Formula  Space group  Case  Theory  Remark  Result
Pt4CdSr7Cl24  P2/m  -  ML-r2SCAN+rVV10  -  hole mass 8.2 m_e
Sc2CuNa2SrO8  P-1  -  ML-DFT-HSE06  -  estimated band gap 1.88 eV
Ru2Mn2Ti2Ba2O11  P1  -  ML-r2SCAN+U  -  energy of formation -2.49 eV/atom
Al3CuAs2Se2  P-4m2  C substituting for As (C(As))  ML-DFT-HSE06  further charges may be stable  transition level above valence band (0/-1) 0.08 eV
melt-quenched amorphous Sb13Se87  -  -  an ML model of a learned potential  -  density 4.49 g/cm³
interface between ScPt3 and InP(100)  -  -  ML-r2SCAN with HSE06 band edges  this method failed a lab check  electron barrier 0.33 eV
R-3m Sb2Te3(0001) on P42/mnm SnO2(100)  -  -  ML-r2SCAN+rVV10 with HSE06 band edges  -  valence offset (film less substrate) 3.39 eV
stack with a mixed oxide of barium (75%) and phosphorus (25%) between amorphous SiO2 and amorphous HfO2  -  -  ML-DFT-r2SCAN  a learned potential made the glass; this method failed a lab check; the HfO2 is largely crystalline  threshold shift -1.179 V
Sr0.5Ca0.5Zr0.5Ti0.5O3/SrZr0.25Sn0.75O3 heterojunction (substrate: PbSn0.75Ti0.25O3(001))  -  -  an ML model of a dielectric-dependent hybrid + SOC  this method failed a lab check  electron barrier from the first layer into the second 0.37 eV
Ni2CoAc  R-3m  -  ML-DFT-PBEsol  -  estimated band gap 0.00 eV
AuCuF6  R-3  -  ML-r2SCAN and HSE06  -  static permittivity 13.6
(0 1 0)-oriented FeBiO2F2 surface  P2/c  -  ML-r2SCAN+rVV10  -  ionization energy 6.60 eV
Pb(001) on La-ended La2SiO5(010) (X1 oxyorthosilicate structure)  -  -  ML-r2SCAN+rVV10 with HSE06 band edges  -  electron barrier 2.48 eV
AgBeGaTe3  P212121  -  ML-r2SCAN+rVV10  -  shear modulus 23.1 GPa
cubic MgPd(100) grown on cubic LiGa(111), fit 2  -  -  ML-r2SCAN+rVV10  this method failed a lab check  work of separation 2.58 J/m²
amorphous Hf83Ni9Fe8 oxide  -  -  ML-r2SCAN with HSE06's shift  a learned potential made the glass; this method failed a lab check  estimated Tauc gap 4.56 eV
Li6Co2Ru3O7  I4/mmm  -  ML-DFT-HSE06  -  estimated band gap 0.00 eV
stack with a mixed oxide of cesium (75%) and tin (25%) between amorphous SiO2 and amorphous HfO2  -  -  ML-DFT-r2SCAN  a learned potential made the glass; this method failed a lab check; the HfO2 is largely crystalline  threshold shift -1.749 V
TlPd12Mg3  P4/mmm  -  ML-DFT-r2SCAN  -  energy of formation -0.39 eV/atom
W4LiC2N2  R3m  -  ML-DFT-PBEsol  -  shear modulus 183 GPa
Al2Rh2Ca  P4/nmm  -  ML-DFT-r2SCAN  -  shear modulus 34.6 GPa
single-layer SnSe contacted by PdTe2  -  -  ML-r2SCAN+rVV10 with HSE06 band edges  this method failed a lab check  electron barrier 1.09 eV
melt-quenched amorphous B0.87Si0.13O1.565  -  -  ML-r2SCAN with HSE06's shift  a learned potential made the glass; this method failed a lab check  estimated Tauc gap 8.05 eV
silver indium tungstate  C2/c  -  ML-r2SCANh  without LO-TO splitting  top optical phonon 935 cm-1